Surrogate-model predictions

Calculations on a single Li atom replacing Al adjacent to the W_Al substitutional defect in rhombohedral LaAlO3 with estimated HSE06 yield an equilibrium binding energy at the valence band's top of -0.49 eV.
With ML-predicted r2SCAN, we obtain for the Zr_Zn–V_Zn complex in charge state 0 in zinc-blende ZnTe a hopping barrier for long-range diffusion of 1.52 eV.
With estimated HSE06, we obtain for the Zn_Zr-V_O complex in monoclinic ZrO2 a binding energy with pair and constituents neutral of 7.09 eV.
Calculations on a single Cu interstitial next to the V_O defect in α-quartz SiO2 with estimated HSE06 (remark: shallow levels aren't counted) yield an energy of the +1/0 transition above the valence band top of 5.53 eV.
Calculations on migration of interstitial silicon in CdTe (F-43m) (zinc-blende, charge +4) with ML-r2SCAN yield an energy barrier for diffusion (excluding formation) of 1.27 eV.
Calculations on a nearest-neighbor pair of Hf at a Si site and a Ge atom occupying a Si site in zircon-type ZrSiO4 with surrogate HSE06 yield a binding energy (positive if they attract) (Ge_Si(0) + Hf_Si(+1) → Ge_Si–Hf_Si(+1)) of 0.12 eV.
Calculations on the Ag_W-Be_i complex in bulk 2H-WSe2 with surrogate HSE06 yield a complex binding energy with E_F at mid-gap of 1.94 eV.
Calculations on a La atom occupying a Cu site next to Mg in place of one Cu atom in cuprite Cu2O with ML-HSE06 yield a binding energy (positive if they attract) (between neutral defects) of 0.3 eV.
Calculations on Si on the Al site paired with Te on the O site in α-Al2O3 (R-3c) with ML-estimated HSE06 yield a E_B (neutral) of 1.04 eV.
Calculations on Ag on Hf's site next to interstitial vanadium (V, which isn't a vacancy) in monoclinic HfO2 (P21/c) with estimated HSE06 yield a complex binding energy (Fermi level in the middle of the gap, > 0 is attractive) of 2.97 eV.
Calculations on Br migration by the interstitial mechanism in GaP (F-43m) (zinc-blende, charge +3) with estimated r2SCAN yield a long-range migration barrier of 1.69 eV.
With ML-predicted HSE06, we obtain for Cl on Si's site next to interstitial Fe in silicon a binding energy of the pair in charge state 0 of 1.17 eV.
With ML-HSE06, we obtain for Li at a site normally held by Si in the first coordination shell of P at a site normally held by O in orthorhombic Si2N2O (remark: shallow levels aren't counted) a -3/-4 level relative to the VBM of 4.82 eV.
Calculations on the Na_Al-Nb_Al complex in wurtzite AlN with surrogate HSE06 (remark: shallow levels aren't counted) yield a ε(0/-1) above the valence band maximum of 4 eV.
Calculations on substitutional Al on the In site paired with Al substituting for Zn at nearest-neighbour distance in InGaZnO4 (P2/m) (an ordered alloy) with ML-estimated HSE06 yield a neutral-state association energy of -0.01 eV.
Calculations on a complex of carbon in place of one arsenic atom and gallium at a boron site in zinc-blende BAs with estimated HSE06 yield an energy lowering upon pairing, C_As(-1) + Ga_B(0) → C_As–Ga_B(-1) of 0.46 eV.